Machine-learning estimates, not calculations

formula, space group, case, method, remark, transition level above valence band (0/-1) [eV]
InGaZnO4 (indium gallium zinc oxide), P2/m, "boron–zinc complex (B_Ga–Zn_Ga), atomically ordered alloy", ML-predicted DFT-HSE06, shallow levels aren't counted, 0.84